SiY₈ (space group P6̄2m, no. 189) by ML-DFT-r2SCAN (remark: probably metallic, and in good metals electrons carry most of the heat) → minimum lattice thermal conductivity 0.522 W/m-K
GaHfIr₃ (space group P2/m, no. 10) by ML-DFT-r2SCAN (remark: probably metallic, and in good metals electrons carry most of the heat) → minimum lattice thermal conductivity 0.87 W/m-K
Au₄La₅Sr (space group C2/m, no. 12) by ML-DFT-r2SCAN (remark: probably metallic, and in good metals electrons carry most of the heat) → minimum lattice thermal conductivity 0.295 W/m-K
Cu₃Sc₂Zn (space group R3̄m, no. 166) by ML-DFT-r2SCAN (remark: probably metallic, and in good metals electrons carry most of the heat) → minimum lattice thermal conductivity 1.00 W/m-K